ML-r2SCAN+rVV10 with HSE06 band edges predicts that a Fm-3m Ac(111)/Fm-3m HfO$_2$(111) Schottky contact (remark: this method failed a lab check) has an electron barrier of 0.82 eV.